Estimates, from a fitted model

For each compound: ML-estimated volume modulus [GPa]; ML-estimated mean atomic volume [Å³]
SCu4Sb2 is 79, 17.49
Ce5Te3 is 47.7, 31.8
AgSF5 is 14.7, 14.86
Ba3Cr3Se7 is 45.9, 25.5
Ca9ZrPt2O15 is 123, 12.85
SrYbGe4N7 is 148, 12.85
MgMn4F14 is 35.0, 12.69
NdCoNiSbO6 is 161, 11.58